| formula | symmetry | theory | result |
|---|---|---|---|
| hexagonal ZnBeSi2As4 | P-6m2 | ML-r2SCAN | elastic constant (C12) 49 GPa |
| trigonal Fe3Mn8Cu9Sb4O27 | P321 | ML-r²SCAN+U | magnetisation 0.032 T |
| monoclinic ThSb4Ru4Pt8 | C2/m | ML-r2SCAN | Poisson ratio 0.356 |
| monoclinic ordered AgScTe0.5Se1.5 | C2 | ML-r²SCAN+rVV10 | widest phonon gap 12 cm-1 |